Task: estimate the ML-r2SCAN+rVV10 result for amorphous germanium-tellurium-selenium (19 at.% Ge, 60 at.% Te and 21 at.% Se) (remark: a learned potential made the glass).
Answer: density 5.16 g/cm³

Q: What does ML-r²SCAN give for iron-gallium-zirconium-boron amorphous alloy (70 at.% Fe, 9 at.% Ga, 3 at.% Zr and 18 at.% B) (remark: a learned potential made the glass)?
A: The density is 7.38 g/cm³.

Q: What does ML-r2SCAN+rVV10 give for amorphous Si10S68Se22 (remark: a learned potential made the glass)?
A: The density is 2.47 g/cm³.

Q: What does ML-r2SCAN+rVV10 give for a-Sn₂₄.₇In₅.₈Hf₃.₈O₆₅.₇ (remark: a learned potential made the glass)?
A: The density is 6.96 g/cm³.